Neural-network predictions (not simulated directly)

ML-HSE06 run on FePdCl6 in R-3, no. 148 finished: high-frequency dielectric constant = 5.76
ML-HSE06 run on RuTa2O7F in Cmmm, no. 65 finished: high-frequency dielectric constant = 7.56
ML-HSE06 run on ordered BeGeAs0.5P1.5 in C2, no. 5 finished: high-frequency dielectric constant = 9.5
ML-HSE06 run on Ba2AgInO4 in P4/mbm, no. 127 finished: high-frequency dielectric constant = 4.14